Surrogate-model predictions

* bixbyite In2O3, Ga on In's site next to interstitial Cl: estimated HSE06 binding energy (positive if they attract) (Ga_In(0) + Cl_i(+1) → Ga_In–Cl_i(+1)) 0.38 eV
* hexagonal La2O3, Zn on the La site next to the La vacancy: ML-predicted HSE06 complex binding energy, Zn_La(-1) + v_La(-3) → Zn_La–v_La(-4) -0.06 eV
* bulk 2H-WSe2, Cu_W-Re_W complex: surrogate HSE06 pair binding energy (Cu_W(-2) + Re_W(0) → Cu_W–Re_W(-2)) 1.09 eV
* α-quartz SiO2 in P3221, interstitial O next to interstitial vanadium (V, which isn't a vacancy): surrogate HSE06 binding energy (neutral pair from neutral constituents, energy cost of separating the pair) 4.84 eV
* wurtzite GaN, one Cr atom in an interstitial position directly beside a single Fe atom replacing Ga: surrogate HSE06 energy gain upon Fe_Ga(-1) + Cr_i(+1) → Fe_Ga–Cr_i(0) 1.51 eV
* α-Al2O3, complex of an As_O substitution and a Sn_Al substitution: estimated HSE06 binding energy (positive if they attract) (As_O(+1) + Sn_Al(+1) → As_O–Sn_Al(+2)) 0.08 eV
* GaSb-I, 1NN complex of one Na atom in place of a host Ga atom with Zn at a site normally held by Ga: ML-HSE06 defect-pair binding energy for Na_Ga(-1) + Zn_Ga(-1) → Na_Ga–Zn_Ga(-2) -0.11 eV
* β-Ga2O3, As in place of one O atom paired with an In atom occupying a Ga site: ML-HSE06 pair binding energy at total charge +3 -0.02 eV
* sphalerite-type CdTe, Cl atom occupying a Te site next to substitutional Sr on the Cd sublattice: ML-predicted HSE06 defect-pair binding energy for Cl_Te(+1) + Sr_Cd(0) → Cl_Te–Sr_Cd(+1) 0.41 eV
* zincite (ZnO), one In atom in place of a host Zn atom and the Sr_Zn substitutional defect on neighbouring sites: surrogate HSE06 complex binding energy with E_F at the conduction band's bottom -0.03 eV
* zinc-blende SiGe in F-43m, Sn on Ge's site next to a vacancy of Ge, an ordered alloy: surrogate HSE06 energy released by the reaction Sn_Ge(0) + v_Ge(-1) → Sn_Ge–v_Ge(-1) 0.44 eV
* diamond (C), Sn_C substitutional defect as a nearest neighbour of an interstitial Na atom: surrogate HSE06 neutral-state association energy 0.03 eV
* zinc-blende ZnS, substitutional Ag on the Zn sublattice next to Ta at a Zn site: ML-estimated HSE06 binding energy (positive if they attract) (Ag_Zn(-1) + Ta_Zn(0) → Ag_Zn–Ta_Zn(-1)) 0.17 eV
* 4H-SiC, Zn on the C sublattice next to Mg substituting for Si: ML-predicted HSE06 binding energy of the +2 complex 2.15 eV
* monoclinic HfO2 in P21/c, Be_i defect and substitutional Lu on the Hf site on neighbouring sites: surrogate HSE06 binding energy when E_F lies at the host's own trapped hole's level 0.15 eV
* rutile TiO2, one As atom in place of a host Ti atom paired with a single Te atom replacing O at nearest-neighbour distance: ML-HSE06 binding energy with pair and constituents neutral 0.4 eV
* β-Si3N4, complex of barium on the silicon site and phosphorus at a silicon site: ML-predicted HSE06 E_B (neutral) 4.38 eV
* rutile SnO2 in P42/mnm, Ca on the Sn site next to Sb replacing a Sn atom: estimated HSE06 binding energy (positive if they attract) (Ca_Sn(-2) + Sb_Sn(+1) → Ca_Sn–Sb_Sn(-1)) 1.01 eV
* 2H-WS2 in P63/mmc, N on S's site next to interstitial Cr: surrogate HSE06 binding energy of the +1 complex 1.52 eV
* Hf0.5Zr0.5O2 in hafnia's polar orthorhombic form, with Hf and Zr in alternate (001) planes, nearest-neighbor pair of potassium on the zirconium site and carbon at a zirconium site: surrogate HSE06 reaction energy gain for C_Zr(0) + K_Zr(0) → C_Zr–K_Zr(0) 2.12 eV
* litharge-type SnO, nearest-neighbor pair of interstitial iron and substitutional arsenic on the tin sublattice: estimated HSE06 fixed-charge binding energy for As_Sn(-1) + Fe_i(+2) → As_Sn–Fe_i(+1) 1.42 eV
* diamond-cubic Ge, Sb replacing a Ge atom beside a Cr atom occupying a Ge site: ML-predicted HSE06 binding energy (positive if they attract) (Cr_Ge(0) + Sb_Ge(+1) → Cr_Ge–Sb_Ge(+1)) 0.2 eV
* magnesium oxide MgO in Fm-3m, No. 225, Ga atom occupying a Mg lattice site next to vanadium at an interstitial site: ML-HSE06 binding energy (positive if they attract) (Ga_Mg(-1) + vanadium_i(+1) → Ga_Mg–vanadium_i(0)) 1.68 eV
* α-quartz GeO2, Cd at a site normally held by Ge next to the K_Ge substitutional defect: surrogate HSE06 neutral complex dissociation energy 2.59 eV